Approximate values from a learned model for known or invented materials.

We ran ML-r²SCAN on the Y3Al2Ge2(013) surface (No. 71) and found that its work function Φ is 3.56 eV.
We ran ML-r2SCAN+rVV10 on WSi2N4 monolayer on a TiC (100) electrode and found that its rigid work of separation is 0.40 J/m².